Task: estimate the ML-r²SCAN with HSE06's shift result for 82HfO2·9.3La2O3·8.7TiO2 glass (remark: a learned potential made the glass; this method failed a lab check).
Answer: refractive index at 633 nm 2.096

Q: What does ML-r²SCAN with HSE06's shift give for amorphous Ti69W21Nb10 oxide (remark: a learned potential made the glass; this method failed a lab check)?
A: The refractive index at 633 nm is 2.271.